AlN(0001) with a ZrOs overlayer
functional: ML-r2SCAN with HSE06 band edges
remark: this method failed a lab check
electron barrier: 2.4 eV

CdTe(001) with an YZn₁₂ overlayer
functional: ML-r2SCAN with HSE06 band edges
remark: this method failed a lab check
electron barrier: 0.2 eV

InGaP₂(110) with a HfRh overlayer
functional: ML-r2SCAN with HSE06 band edges
remark: this method failed a lab check
electron barrier: 0.7 eV

Si(001) with a MoAl₅ overlayer
functional: ML-r2SCAN with HSE06 band edges
remark: this method failed a lab check
electron barrier: 0.5 eV

SiGe(110) with a Fe₃Ge overlayer
functional: ML-r2SCAN with HSE06 band edges
remark: this method failed a lab check
electron barrier: 0.6 eV

diamond(111) with a TiIr overlayer
functional: ML-r2SCAN with HSE06 band edges
remark: this method failed a lab check
electron barrier: 4.0 eV

N-terminated diamond(001) with a TaRu overlayer
functional: ML-r2SCAN with HSE06 band edges
remark: this method failed a lab check
electron barrier: 3.4 eV

TaN on Ge(111)
functional: ML-r2SCAN with HSE06 band edges
remark: this method failed a lab check
electron barrier: 0.7 eV

ZnO(0001) with a Dy overlayer
functional: ML-r2SCAN with HSE06 band edges
remark: this method failed a lab check; 4f levels left out
electron barrier: 0.1 eV

ZnO(10-10) with a ZrNi₂Si₂ overlayer
functional: ML-r2SCAN with HSE06 band edges
remark: this method failed a lab check
electron barrier: -0.3 eV

TiGa3 on SiGe(001)
functional: ML-r2SCAN with HSE06 band edges
remark: this method failed a lab check
electron barrier: 0.6 eV

Si(110) with an YZn₁₂ overlayer, with segregated In
functional: ML-r2SCAN with HSE06 band edges
remark: this method failed a lab check
electron barrier: 0.5 eV

4H-SiC(000-1) with a HfGe overlayer
functional: ML-r2SCAN with HSE06 band edges
remark: this method failed a lab check
electron barrier: 1.1 eV

AlGaAs₂(001) with a CuSe₂ overlayer
functional: ML-r2SCAN with HSE06 band edges
remark: this method failed a lab check
electron barrier: 1.1 eV

O-terminated diamond(111) with a HfSi₂ overlayer
functional: ML-r2SCAN with HSE06 band edges
remark: this method failed a lab check
electron barrier: 3.1 eV

NiZn on O-terminated diamond(111)
functional: ML-r2SCAN with HSE06 band edges
remark: this method failed a lab check
electron barrier: 4.1 eV